Surrogate-model predictions for real and hypothetical materials (not first-principles results).

According to ML-r²SCAN, Y₄SbNS₂ (No. 10) has an unscreened plasma frequency of 3.17 eV. At the ML-HSE06 level, manganese zirconium iodide (MnZr₆I₁₂) (No. 148) shows an estimated band gap Eg of 0.87 eV. According to ML-r2SCAN+rVV10, the (120) face of Ca-Y-W-Au compound Ca₃YWAu₂ (No. 84) has an E_vac − EF of 2.92 eV. According to ML-r²SCAN, Ta₄CP (No. 124) has an estimated band gap Eg of 0.00 eV. According to ML-rev-vdW-DF2, europium bromide (EuBr₂) (No. 59) has an estimated band gap Eg of 0.57 eV. At the ML-r2SCAN+rVV10 level, amorphous Zn53Zr22Ag14Y11 oxide (remark: a learned potential made the glass) shows a mass per unit volume of 5.81 g/cm^3. According to ML-r2SCAN+rVV10, a-As₃₉Ge₁₆Te₄₅ (remark: a learned potential made the glass) has a Young's modulus of 22.0 GPa. At the ML-r2SCAN+rVV10 level, monolayer Bi2Te3 on Pb(100) shows a Wad (unrelaxed) of 0.39 J/m2. According to ML-r2SCAN with HSE06 band edges, Ti₃Ga on top of ZnSe(001) (remark: this method failed a lab check) has an electron injection barrier of 1.02 eV. At the ML-HSE06 + spin-orbit coupling level, GaAs0.75Sb0.25/Al0.375Ga0.625As on GaAs(001) (remark: this method failed a lab check) shows a conduction band offset Ec(Al₀.₃₇₅Ga₀.₆₂₅As) − Ec(GaAs₀.₇₅Sb₀.₂₅) of 0.27 eV. At the ML-r²SCAN level, the (001) face of lanthanum scandium hafnium oxide (La₇Sc₈HfO₂₄) (No. 2) shows a surface formation energy of 1.26 J/m2. According to ML-DD-RSH-CAM, Sb on the Te site (Sb_Te) in Cu₂ZnSiTeS₃ (No. 8) (remark: further charges may be stable) has a (0/1−) defect level above the top of the valence band of 1.12 eV.